Estimates for ideal, clean interfaces

Calculations on TaMoN(001) on Ba2Nb5O9(001) with surrogate r2SCAN+rVV10 yield a W_sep of 2.1 J m-2.
With surrogate r2SCAN+rVV10, we obtain for 1T'-MoTe2(001) on Hf2Ge(211) a W_sep of 1.2 J m-2.
Calculations on NbSe2(0001) on cubic CdS(110) with surrogate r2SCAN+rVV10 (remark: this method failed a lab check: work of separation) yield a W_sep of 0.3 J m-2.
Calculations on TiSi2(001) (Cmcm) on YbSi2(11-21) with surrogate r2SCAN+rVV10 yield a W_sep of 2.1 J m-2.
Calculations on TiRe(110) on BiSe2(100) with surrogate r2SCAN+rVV10 (remark: this method failed a lab check: work of separation) yield a W_sep of 3.2 J m-2.
Calculations on TiAl(001) on Sr2NI(10-11) with surrogate r2SCAN+rVV10 (remark: this method failed a lab check: work of separation) yield a W_sep of 0.8 J m-2.
With surrogate r2SCAN+rVV10, we obtain for Cmcm Pd3S(001) on Cmc21 Gd3GaO6(110) (remark: this method failed a lab check: work of separation) a W_sep of 1.3 J m-2.
With surrogate r2SCAN+rVV10, we obtain for Im-3m Ra(110) on Pm-3m TmAu(110) a W_sep of 1.3 J m-2.
Calculations on Pm-3m TiIr3(111) on I4/mcm Pt3Ge(101) with surrogate r2SCAN+rVV10 yield a W_sep of 4.7 J m-2.
With surrogate r2SCAN+rVV10, we obtain for P-3m1 Sm2O2S(01-11) on Pnma CuSbS2(100) a W_sep of 0.7 J m-2.
With surrogate r2SCAN+rVV10, we obtain for Fd-3m C(100) on Pnna GeAsSe(001) a W_sep of 0.6 J m-2.
With surrogate r2SCAN+rVV10, we obtain for HfMo2(100) on Cr3C2(001) a W_sep of 5.2 J m-2.
With surrogate r2SCAN+rVV10, we obtain for Pt3Sn(111) in contact with Ca-ended CaTiO3(010) (orthorhombic perovskite type) (remark: this method failed a lab check: a work of adhesion's change between two substrates) a W_sep of 1 J m-2.
Calculations on TaTe4(110) on In(001) with surrogate r2SCAN+rVV10 yield a W_sep of 0.6 J m-2.
Calculations on RuAl(100) on CdSnP2(110) with surrogate r2SCAN+rVV10 (remark: this method failed a lab check: work of separation) yield a W_sep of 4.2 J m-2.
Calculations on Be(0001) on VC(001) (rock salt structure) with surrogate r2SCAN+rVV10 (remark: this method has passed no lab check, and failed one on pairs that react) yield a W_sep of 2.6 J m-2.
With surrogate r2SCAN+rVV10, we obtain for Pd(110) on LaYO3(001) (remark: this method failed a lab check: work of separation) a W_sep of 1.7 J m-2.
Calculations on P4/mbm Hf3Ge2(111) on P-3m1 Nd2O2Se(01-11) with surrogate r2SCAN+rVV10 (remark: this method failed a lab check: work of separation) yield a W_sep of 1.6 J m-2.
With surrogate r2SCAN+rVV10, we obtain for I4/mcm Ta5Si3(211) on Fm-3m ScS(100) a W_sep of 1.7 J m-2.
With surrogate r2SCAN+rVV10, we obtain for SrTa2O6(100) on perovskite CaSnO3(100) a W_sep of 2.8 J m-2.
Calculations on TaO2(110) on ZrN(100) with surrogate r2SCAN+rVV10 yield a W_sep of 1.6 J m-2.
With surrogate r2SCAN+rVV10, we obtain for MnGa(001) on YB4(110) a W_sep of 3.6 J m-2.
With surrogate r2SCAN+rVV10, we obtain for I4/mcm Mo5Si3(101) on Pm-3m ScPt3(111) a W_sep of 4.2 J m-2.
With surrogate r2SCAN+rVV10, we obtain for InAs(110) on CuInO2(01-12) a W_sep of 1 J m-2.
With surrogate r2SCAN+rVV10, we obtain for NbO(100) on 1T'-MoTe2(001) a W_sep of 1.7 J m-2.
With surrogate r2SCAN+rVV10, we obtain for FeNi(100) on SrHg(100) a W_sep of 2.4 J m-2.
Calculations on Cmcm TiSi2(010) on Pa-3 MgTe2(100) with surrogate r2SCAN+rVV10 (remark: this method failed a lab check: work of separation) yield a W_sep of 1.4 J m-2.
Calculations on RhSi(110) on SnO2(100) with surrogate r2SCAN+rVV10 (remark: this method failed a lab check: work of separation) yield a W_sep of 2.4 J m-2.
With surrogate r2SCAN+rVV10, we obtain for I4/mcm Mo5Si3(110) on Pm-3m Ca3SnO(110) (remark: this method failed a lab check: work of separation) a W_sep of 1.7 J m-2.
Calculations on Ti(10-10) on FeNi(100) with surrogate r2SCAN+rVV10 yield a W_sep of 4.6 J m-2.
With surrogate r2SCAN+rVV10, we obtain for Tl(0001) in contact with ZnO(10−10) (wurtzite type) (remark: this method failed a lab check: a work of adhesion's change between two substrates) a W_sep of 0.8 J m-2.
Calculations on YSb(100) on CaBr2(100) with surrogate r2SCAN+rVV10 (remark: this method failed a lab check: work of separation) yield a W_sep of 0.6 J m-2.